Estimates for ideal, clean interfaces

ML-r2SCAN+rVV10 predicts that the Be(0001) [P6_3/mmc]/ZrB2(10-11) [P6/mmm] interface has a work of separation of 2.91 J/m².
ML-r2SCAN+rVV10 predicts that the Ti3AlN(110) [Pm-3m]/PaIr3(110) [Pm-3m] interface has a work of separation of 7 J/m².